Estimated by a model fitted to DFT

ML-r²SCAN+rVV10 run on P4/mbm YB4(001) on Fm-3m CdO(100) (remark: this method failed a lab check: work of separation) finished: work of separation = 2.4 J/m²